Values estimated by a neural network.

Calculations on monolayer MoSSe (Se side down) on NbN(100) with ML-r2SCAN+rVV10 yield a work per unit area to rigidly separate the interface of 0.95 J m-2.

With ML-r²SCAN, we obtain for the point defect V_{B}^{0} in B4 Ca2 Co1 Fe3 [P-4m2] (μ_B at the B-rich limit) a formation enthalpy of 2.06 eV.